## Ta on top of ZnS(110)
ML-r²SCAN results
interfacial energy: 0.14 J/m^2

## Y<sub>5</sub>Sn<sub>3</sub> on top of diamond(110)
ML-r²SCAN results
interfacial energy: 3.73 J/m^2

## LaSi on top of GaN(000-1)
ML-r²SCAN results
interfacial energy: 0.44 J/m^2

## Ni<sub>2</sub>Si on top of AlGaN<sub>2</sub>(0001)
ML-r²SCAN results
interfacial energy: 1.99 J/m^2

## La<sub>2</sub>Ni<sub>3</sub> on top of 3C-SiC(001)
ML-r²SCAN results
interfacial energy: 1.00 J/m^2

## W on top of AlAs(001)
ML-r²SCAN results
interfacial energy: 2.18 J/m^2

## TaIr<sub>3</sub> on top of Ga<sub>2</sub>AsP(110)
ML-r²SCAN results
interfacial energy: 1.14 J/m^2

## TiCr<sub>2</sub> on top of AlGaN<sub>2</sub>(10-10)
ML-r²SCAN results
interfacial energy: 0.63 J/m^2

## ScPt on top of InGaP<sub>2</sub>(110)
ML-r²SCAN results
interfacial energy: 0.16 J/m^2

## Nb<sub>3</sub>Rh on top of AlGaAs<sub>2</sub>(001)
ML-r²SCAN results
interfacial energy: 0.70 J/m^2

## Mg<sub>2</sub>Er on top of GaAs(001)
ML-r²SCAN results
interfacial energy: -1.24 J/m^2

## Gd on H-terminated diamond(111)
ML-r²SCAN results
interfacial energy: -0.35 J/m^2

## CaAl<sub>2</sub> on top of GaN(000-1)
ML-r²SCAN results
interfacial energy: -0.34 J/m^2

## VN on top of InAs(001)
ML-r²SCAN results
interfacial energy: 0.88 J/m^2

## NbPd3 on 3C-SiC(110)
ML-r²SCAN results
interfacial energy: 1.79 J/m^2

## WIr on top of Ga<sub>2</sub>AsSb(001)
ML-r²SCAN results
interfacial energy: 1.12 J/m^2